Machine-learning estimates, not calculations

According to ML-estimated r2SCAN+rVV10, cubic TaN(100) on a rhombohedral Bi2Te2S(0001) substrate (remark: this method failed a lab check: work of separation) has a work of separation of 0.76 J/m². According to ML-estimated r2SCAN+rVV10, orthorhombic W2C(101) on a cubic Rh2P(111) substrate has a work of separation of 3.85 J/m². At the ML-estimated r2SCAN+rVV10 level, Fm-3m VH2(111) on Pnma LaInO3(110) (remark: this method failed a lab check: work of separation) shows a work of separation of 1.34 J/m². According to ML-estimated r2SCAN+rVV10, Ca(111) on TaN(001) (rock salt structure) (remark: this method has passed no lab check, and failed one on pairs that react) has a work of separation of 1.53 J/m². According to ML-estimated r2SCAN+rVV10, cubic HfC(100) on a rhombohedral TeO3(11-20) substrate (remark: this method failed a lab check: work of separation) has a work of separation of 3.46 J/m². At the ML-estimated r2SCAN+rVV10 level, orthorhombic RbO(001) on a monoclinic TiS3(001) substrate shows a work of separation of 0.39 J/m². At the ML-estimated r2SCAN+rVV10 level, cubic La(111) on a cubic YMg(110) substrate shows a work of separation of 1.72 J/m². At the ML-estimated r2SCAN+rVV10 level, hexagonal ScB2(0001) on a hexagonal MoTe2(0001) substrate (remark: this method failed a lab check: work of separation) shows a work of separation of 1.54 J/m². According to ML-estimated r2SCAN+rVV10, cubic Co(111) on an InSe(0001) [P-6m2] substrate (remark: this method failed a lab check: work of separation) has a work of separation of 1.01 J/m². According to ML-estimated r2SCAN+rVV10, P63/mmc Ta2GaC(0001) on Pnma PdSi(101) has a work of separation of 4 J/m². At the ML-estimated r2SCAN+rVV10 level, Mo(110)/VB(111) (CrB type) (remark: this method has passed no lab check, and failed one on pairs that react) shows a work of separation of 5.2 J/m². At the ML-estimated r2SCAN+rVV10 level, tetragonal TiAl(101) on a cubic LiF(100) substrate (remark: this method failed a lab check: work of separation) shows a work of separation of 0.56 J/m². At the ML-estimated r2SCAN+rVV10 level, tetragonal In(101) on a hexagonal Pt2Ge(11-21) substrate shows a work of separation of 2.15 J/m². At the ML-estimated r2SCAN+rVV10 level, tetragonal Sr4As2O(001) on a rhombohedral KPrTe2(10-14) substrate shows a work of separation of 0.82 J/m². According to ML-estimated r2SCAN+rVV10, I4/mmm TiGa3(001) on R-3m Sb(0001) has a work of separation of 1.28 J/m². According to ML-estimated r2SCAN+rVV10, hexagonal NbGe2(10-10) on a hexagonal TaS2(0001) substrate has a work of separation of 1.63 J/m².